Estimated by a model fitted to DFT

Cmcm CrB(010)/I4_1/amd Mg2NF(001); ML-predicted r2SCAN+rVV10 (remark: this method failed a lab check: work of separation); work of separation: 3 J/m²
Cmce Ga(111)/Ccce AuSn4(001); ML-predicted r2SCAN+rVV10; work of separation: 1.2 J/m²
C2/m CuAl(10-1)/Cmc2_1 Si2N2O(110); ML-predicted r2SCAN+rVV10 (remark: this method failed a lab check: work of separation); work of separation: 1.86 J/m²
P-3m1 Ag2F(10-10)/Fm-3m VN(100); ML-predicted r2SCAN+rVV10; work of separation: 1.87 J/m²